Crystal & Symmetry & Method & Remark & Result \\
\hline
non-crystalline Sr$_{0.8}$Ge$_{0.2}$O$_{1.2}$ & - & ML-r2SCAN & a learned potential made the glass & energy of formation (E$_{form}$) -2.78 eV atom⁻¹ \\
Sr$_2$ZnN$_2$(001) deposited on Cu(100) & - & ML-r2SCAN+rVV10 & this method failed a lab check & separation work 1.35 J m-2 \\
P21/m Ir4Si5(10-1) on P-4m2 InGaSb2(100) [zincblende (110)], fit 2 & - & ML-r2SCAN+rVV10 & this method failed a lab check & separation work 1.50 J m-2 \\
K4SnSe4 & I222 & ML-r2SCAN+rVV10 & - & shear elastic modulus 8.2 GPa \\
non-crystalline In$_{0.57}$Zn$_{0.18}$Ga$_{0.16}$Zr$_{0.09}$O$_{1.455}$ & - & ML-r2SCAN+rVV10 & a learned potential made the glass & mass per unit volume 6.31 g/cm^3 \\
Pm-3m LaMg(111) on P21/m TaSe3(10-1) & - & ML-r2SCAN+rVV10 & this method failed a lab check & separation work 2.48 J m-2 \\
Sc$_2$WO$_6$ & P4$_2$/mnm, no. 136 & ML-r2SCAN & without LO-TO splitting & top zone-centre optical mode 858 1/cm \\
Li$_2$ReCl$_6$ & P-31m, no. 162 & ML-HSE06+D3 & - & heat of formation -1.40 eV atom⁻¹ \\